However they are worded, all statements below give machine-learned estimates of the named method's results, not calculations or measurements. Some random noise has been added.

Here the segregation energy per dopant atom for the Sr5Si3/SiGe(100) heterointerface hosting the Cl_i defect (remark: an idealized interface) is given by ML-r2SCAN as -5.5 eV.
For S substituting for Si at the junction of PtGe2 and Si(110) (remark: an idealized interface), the bulk-to-interface segregation energy expected from ML-r2SCAN is about -2.5 eV.
Method: ML-r2SCAN; property: segregation energy; structure: the amorphous Ga0.9Al0.1O1.5/Si(100) heterointerface hosting the Na_i defect (remark: an idealized interface; a learned potential made the glass); value: -3.8 eV.
Based on ML-r2SCAN, the segregation energy (minimum dopant energy over interface sites minus its energy within the semiconductor) for the Zr5Si3 (Mn5Si3 type)/Si(111) heterointerface hosting the Ni_i defect (remark: an idealized interface) is estimated at -1.8 eV.
We report the ML-r2SCAN interface segregation energy (referenced to the dopant inside the semiconductor, negative if the best interface site attracts it) for the S-on-Si substitution sitting between the W (bcc) film and the SiGe(110) surface (remark: an idealized interface) as -2.3 eV.
The ML-r2SCAN number for the segregation energy (negative when the best interface site is more stable than a site inside the semiconductor) of TiCu2Al (relaxed from COD 1541231) on Si(111) with the C-on-Si substitution at the interface (remark: an idealized interface) is -0.92 eV.
ML-r2SCAN predicts the segregation energy (energy change on moving the dopant from inside the semiconductor to its most stable interface site) for an extra Pt atom between lattice sites sitting between the V3Si film and the Si(110) surface (remark: an idealized interface) to be -3.1 eV.
For substitutional P at the boundary between Si(111) and a film of Pd (remark: an idealized interface), the ML-r2SCAN dopant segregation energy (best interface site relative to the semiconductor interior, negative if the interface is preferred) is -1.0 eV.
The table lists the ML-r2SCAN interface segregation energy (lowest-energy interface site minus semiconductor bulk site) for the Na_i defect at the junction of Lu (hcp) and Si(111) (remark: an idealized interface) as -0.8 eV.
What does ML-r2SCAN give for the bulk-to-interface transfer energy (dopant energy at the best interface site minus that in the semiconductor) of a single Cu interstitial at the HfB2/Si(100) interface (remark: an idealized interface)? -1.47 eV.
Entry for a single B atom replacing Ge at the buried interface of Ni2Si-covered Ge(110) (remark: an idealized interface): ML-r2SCAN segregation energy (minimum dopant energy over interface sites minus its energy within the semiconductor) = -0.99 eV.
Going by ML-r2SCAN, the dopant segregation energy (best interface site relative to the semiconductor interior, negative if the interface is preferred) for the Sn_Si substitutional defect at the plane of contact between Sn (white tin) and Si(111) (remark: an idealized interface) should be about -0.64 eV.
When one In atom in place of a host Si atom at the interface of Si(111) with an overlayer of NiGe (MnP type) (remark: an idealized interface) is treated with ML-r2SCAN, the dopant segregation energy (best interface site relative to the semiconductor interior, negative if the interface is preferred) is about -0.42 eV.
This section concerns interstitial Fe placed at the Sn-on-Si(100) interface (remark: an idealized interface), whose minimum segregation energy (interface minus semiconductor interior, at the most favourable site) in ML-r2SCAN is about -1.5 eV.
ML-r2SCAN predicts the dopant segregation energy (best interface site relative to the semiconductor interior, negative if the interface is preferred) for interstitial N at the Ge(111) face beneath a layer of Ru (remark: an idealized interface) to be -2.2 eV.
